Estimates from a network trained on simulations for real and hypothetical materials

Crystal	Method	Density [g/cm³]
amorphous 44.9Al2O3·29SiO2·18.8MgO·7.2TiO2	an ML model of a learned potential	2.77
amorphous Ge42Te46Se12	an ML model of a learned potential	5.20
amorphous 41.8Al2O3·42.6SiO2·15.6TiO2	an ML model of a learned potential	2.73
a-Ge30As34Te9Se27	an ML model of a learned potential	4.69
amorphous Si51Fe35Mg8Al6 oxide	an ML model of a learned potential	2.81
a-Si0.82Al0.1Y0.08O1.015N0.596	an ML model of a learned potential	2.87
amorphous Al57Si29La14 oxide	an ML model of a learned potential	3.28
a-Ga18Te9Se73	an ML model of a learned potential	4.51
amorphous La53Sb35Al12 oxynitride with 8% N	an ML model of a learned potential	5.39
amorphous Si53Sr33Al14 oxide	an ML model of a learned potential	3.15
amorphous As51Sb19S20Se10	an ML model of a learned potential	4.48
amorphous 46.2SiO2·44SrO·6.6Al2O3·3.3Sc2O3	an ML model of a learned potential	3.44
a-Si0.76La0.12Mg0.12O1.511N0.206	an ML model of a learned potential	2.99
a-Si0.94Sc0.06O1.743N0.152	an ML model of a learned potential	2.34
a-Ga4Te85Se11	an ML model of a learned potential	5.67
a-As23Sb15Te44S18	an ML model of a learned potential	5.12
amorphous 65.8MgO·24.8Al2O3·9.4Ta2O5	an ML model of a learned potential	4.10
a-Ge6Si5As22Se67	an ML model of a learned potential	3.97
a-Si0.54Sr0.27Al0.19O1.149N0.324	an ML model of a learned potential	3.21
amorphous 85.1SiO2·14.9La2O3	an ML model of a learned potential	3.32
amorphous 63.2TeO2·14La2O3·19.9MgO·2.9Al2O3	an ML model of a learned potential	4.88
a-Si0.73Ta0.15Ti0.12O1.263N0.541	an ML model of a learned potential	3.50
amorphous 77.3SiO2·17.8La2O3·4.9Al2O3	an ML model of a learned potential	3.55
a-Si0.53Y0.47O1.262N0.335	an ML model of a learned potential	3.95
a-Si0.61Al0.39O1.622N0.122	an ML model of a learned potential	2.48
amorphous 92.5SiO2·7.5Al2O3	an ML model of a learned potential	2.22
amorphous Sb22As25Ga14S39	an ML model of a learned potential	4.37
amorphous 47.2Al2O3·42.5SiO2·10.2La2O3	an ML model of a learned potential	3.26
amorphous Ge27Si8Se34Te31	an ML model of a learned potential	4.50
a-Ge44Sb10Se27S19	an ML model of a learned potential	4.43
amorphous 57.3MgO·16.6Al2O3·10.8La2O3·15.3SiO2	an ML model of a learned potential	3.69
amorphous Mg71Ge18Y11 oxide	an ML model of a learned potential	3.54